Machine-learning estimates for real and hypothetical materials (not calculations)

Q: What does ML-r²SCAN+D3 give for glassy Sb15As7S78 (remark: a learned potential made the glass)?
A: The ΔE_f is -0.02 eV per atom.

Q: What does ML-DFT-r2SCAN give for amorphous Ga62Y25Al13 oxynitride with 15% N (remark: a learned potential made the glass)?
A: The ΔE_f is -2.46 eV per atom.

Task: estimate the ML-r²SCAN+D3 result for glassy Si15Ge4Te41Se40 (remark: a learned potential made the glass).
Answer: ΔE_f -0.12 eV per atom

Task: estimate the ML-r²SCAN+D3 result for glassy Ge33Si8Se59 (remark: a learned potential made the glass).
Answer: ΔE_f -0.22 eV per atom

Q: What does ML-DFT-r2SCAN give for amorphous Ge80Y20 oxynitride with 13% N (remark: a learned potential made the glass)?
A: The ΔE_f is -2.17 eV per atom.

Q: What does ML-DFT-r2SCAN give for glassy 38.1Al2O3–56.1SrO–5.8Sc2O3 (mol%) (remark: a learned potential made the glass)?
A: The ΔE_f is -3.21 eV per atom.

Task: estimate the ML-DFT-r2SCAN result for amorphous Si58Al38Cu4 oxide (remark: a learned potential made the glass).
Answer: ΔE_f -2.94 eV per atom

Task: estimate the ML-DFT-r2SCAN result for glassy 55SiO2–45MgO (mol%) (remark: a learned potential made the glass).
Answer: ΔE_f -2.93 eV per atom

Q: What does ML-r²SCAN+D3 give for glassy Sb16Te84 (remark: a learned potential made the glass)?
A: The ΔE_f is 0.07 eV per atom.

Q: What does ML-DFT-r2SCAN give for glassy Mg0.37Ta0.3Si0.26Ti0.07O0.89N0.593 (remark: a learned potential made the glass)?
A: The ΔE_f is -2.16 eV per atom.

Q: What does ML-r²SCAN+D3 give for glassy Ge31Te21S48 (remark: a learned potential made the glass)?
A: The ΔE_f is -0.17 eV per atom.

Task: estimate the ML-r²SCAN+D3 result for glassy Si8Ga13Ge4Se75 (remark: a learned potential made the glass).
Answer: ΔE_f -0.26 eV per atom

Q: What does ML-DFT-r2SCAN give for amorphous Y79S21 oxynitride with 39% N (remark: a learned potential made the glass)?
A: The ΔE_f is -2.61 eV per atom.

Task: estimate the ML-r²SCAN+D3 result for glassy Sb40Se23S37 (remark: a learned potential made the glass).
Answer: ΔE_f -0.20 eV per atom

Q: What does ML-r²SCAN+D3 give for amorphous As35Ge5Se60 (remark: a learned potential made the glass)?
A: The ΔE_f is -0.05 eV per atom.

Q: What does ML-DFT-r2SCAN give for glassy Si0.44Ta0.41Y0.15O1.321N0.539 (remark: a learned potential made the glass)?
A: The ΔE_f is -2.43 eV per atom.

Task: estimate the ML-DFT-r2SCAN result for glassy 38.7Y2O3–29.4Al2O3–31.9SiO2 (mol%) (remark: a learned potential made the glass).
Answer: ΔE_f -3.41 eV per atom

Task: estimate the ML-DFT-r2SCAN result for amorphous Sb56Al44 oxide (remark: a learned potential made the glass).
Answer: ΔE_f -2.31 eV per atom

Task: estimate the ML-r²SCAN+D3 result for amorphous Te25Ge11Se64 (remark: a learned potential made the glass).
Answer: ΔE_f -0.01 eV per atom

Task: estimate the ML-DFT-r2SCAN result for glassy Si0.9Y0.1O1.323N0.418 (remark: a learned potential made the glass).
Answer: ΔE_f -2.46 eV per atom

Task: estimate the ML-r²SCAN+D3 result for glassy Ge42Te58 (remark: a learned potential made the glass).
Answer: ΔE_f 0.05 eV per atom

Q: What does ML-DFT-r2SCAN give for glassy 88Al2O3–12Y2O3 (mol%) (remark: a learned potential made the glass)?
A: The ΔE_f is -3.20 eV per atom.

Task: estimate the ML-r²SCAN+D3 result for glassy Ge14Se55Te31 (remark: a learned potential made the glass).
Answer: ΔE_f -0.02 eV per atom

Q: What does ML-DFT-r2SCAN give for glassy 72SiO2–28MgO (mol%) (remark: a learned potential made the glass)?
A: The ΔE_f is -2.91 eV per atom.